* Ga0.5In0.5As–Si heterointerface on a (001) AlAs substrate: ML-HSE06 + spin-orbit coupling (remark: this method failed a lab check) conduction band lineup (second layer measured from the first layer) -0.23 eV
* orthorhombic NaGe3AsP2 (Pmc21): ML-r²SCAN shear modulus 17.8 GPa